Estimates for ideal, clean interfaces

Calculations on a RbBr(100) [Fm$\bar{3}$m]/AlN(10$\bar{1}$0) [P6$_3$mc] junction with ML-r2SCAN+rVV10 yield an interface separation energy of 0.82 J m⁻².
With ML-r2SCAN+rVV10, we obtain for a Cu$_{15}$Si$_4$(110) [I$\bar{4}$3d]/Ca$_3$BiN(110) [Pm$\bar{3}$m] junction (remark: this method failed a lab check: work of separation) an interface separation energy of 1.59 J m⁻².
Calculations on an Au(111) [Fm$\bar{3}$m]/AgCoO$_2$(0001) [P6$_3$/mmc] junction with ML-r2SCAN+rVV10 (remark: this method failed a lab check: work of separation) yield an interface separation energy of 2.22 J m⁻².
Calculations on the interface between Ni(001) and SrO(110) with ML-r2SCAN+rVV10 (remark: this method failed a lab check: a work of adhesion's change between two substrates) yield a work of interfacial separation per unit area of 1.75 J m⁻².
Calculations on a MoB$_2$(01$\bar{1}$2) [R$\bar{3}$m]/NdPt$_2$(110) [Fd$\bar{3}$m] junction with ML-r2SCAN+rVV10 yield an interface separation energy of 3.13 J m⁻².
Calculations on I-42d ZnSnP2(110) on Pnma CaH2(011) with ML-r2SCAN+rVV10 yield an interface separation energy of 1.34 J m⁻².
With ML-r2SCAN+rVV10, we obtain for an InTe(111) [Fm$\bar{3}$m]/Sr$_3$GaN$_3$(0001) [P6$_3$/m] junction (remark: this method failed a lab check: work of separation) an interface separation energy of 0.73 J m⁻².
With ML-r2SCAN+rVV10, we obtain for a CoAl(110) [Pm$\bar{3}$m]/TiB(001) [Pnma] junction an interface separation energy of 3.8 J m⁻².
With ML-r2SCAN+rVV10, we obtain for an YCu$_5$(10$\bar{1}$0) [P6/mmm]/Fe$_2$B(101) [I4/mcm] junction an interface separation energy of 3.02 J m⁻².
Calculations on a Ta$_6$S(001) [C2/c]/PtTe$_2$(0001) [P$\bar{3}$m1] junction with ML-r2SCAN+rVV10 yield an interface separation energy of 2.55 J m⁻².
Calculations on F-43m BN(110) on Fm-3m Cs2ZrCl6(100) with ML-r2SCAN+rVV10 yield an interface separation energy of 0.21 J m⁻².
Calculations on Hf(0001) on KCl(001) (rock salt structure) with ML-r2SCAN+rVV10 (remark: this method failed a lab check: a work of adhesion's change between two substrates) yield a work of interfacial separation per unit area of 0.53 J m⁻².
With ML-r2SCAN+rVV10, we obtain for a Ti$_3$SiC$_2$(0001) [P6$_3$/mmc]/V$_5$Si$_3$(101) [I4/mcm] junction an interface separation energy of 4.26 J m⁻².
Calculations on a ScAl$_3$(111) [Pm$\bar{3}$m]/SnF$_4$(001) [I4/mmm] junction with ML-r2SCAN+rVV10 (remark: this method failed a lab check: work of separation) yield an interface separation energy of 1.71 J m⁻².
With ML-r2SCAN+rVV10, we obtain for a LuIr$_2$(110) [Fd$\bar{3}$m]/Cs$_2$TeCl$_6$(110) [Fm$\bar{3}$m] junction (remark: this method failed a lab check: work of separation) an interface separation energy of 1.65 J m⁻².
With ML-r2SCAN+rVV10, we obtain for the interface between Al$_3$Sc(111) and MoC(10$\bar{1}$0) (remark: this method has passed no lab check, and failed one on pairs that react) a work of interfacial separation per unit area of 3.64 J m⁻².